Approximate values: calculated results with some random noise added.

The table lists the approximate r²SCAN top of the highest hop in which the guest moves for ruthenium-vacancy-assisted migration of ruthenium-site zirconium in Ru (P6₃/mmc, hcp) as about 0.6 eV.
Turning to WSeTe on MgAl2Se4 (remark: this method failed a lab check: barrier for holes), the approximate r2SCAN+rVV10 with HSE06 band edges hole barrier from the lower sheet into the upper amounts to -0.77 eV.
Turning to a carbon–tantalum defect pair (CO–TaHf) in ferroelectric orthorhombic HfO₂, the approximate HSE06 transition level above valence band (+3/-1) amounts to 2.8 eV.
We consider substitutional As on Si site 1 of plane 2, with 4 Si nearest neighbors, in sample 1 of an amorphous Ti₀.₅₀Si₀.₅₀ contact to Si, for which the approximate HSE06 + spin-orbit coupling segregation energy from the bulk is about -0.93 eV.
The value we adopt for the approximate HSE06 + spin-orbit coupling hole barrier from the first layer into the second of the junction between Zn₀.₁₈₇₅Cd₀.₅₆₂₅Mg₀.₂₅S₀.₉₃₇₅Te₀.₀₆₂₅ and CdS, coherently strained to (001)-oriented MgS₀.₈₁₂₅Te₀.₁₈₇₅ is 0.24 eV.
